Estimates from a network trained on simulations for known or invented materials (not simulated directly)

At the ML-r2SCAN+U+rVV10 level, CsGa2Cl6 in C2 shows a mean electron mass of 2.39 m_e.

At the ML-r2SCAN with hybrid band edges level, the Tm0.9Mg0.1O1.45–Ge interface (remark: a learned potential made the glass; this method failed a lab check; 4f levels left out) shows an electron barrier of 2.66 eV.

According to ML-HSEsol, tetragonal CaGeP2 in I-42d has an energy of formation of -0.60 eV/atom.

According to ML-r2SCAN+rVV10 with HSE06 band edges, an Al atom occupying a Mg lattice site in monoclinic Ca5MgTe6 in C2/m (remark: further charges may be stable) has a transition level above valence band (+1/0) of 1.26 eV.